Approximate values from a learned model for real and hypothetical materials:

[ML-r²SCAN] Ga₈Mo₁₁ReN₂₄ in Amm2, No. 38: modulus of rigidity (G) = 156 GPa
[ML-r2SCAN+rVV10 with HSE06 band edges] I41/amd Mo2N(001) on R-3m RbTbS2(0001) (remark: this method failed a lab check; 4f levels left out): n-type SBH = 2.87 eV
[ML-r2SCAN+rVV10] ZnSe in P6₂22, No. 180, (20-23) surface plane: surface energy σ = 0.54 J/m2
[ML-r²SCAN] Mg₃AlN in Pm-3m, No. 221, (211) surface plane: work function Φ = 3.50 eV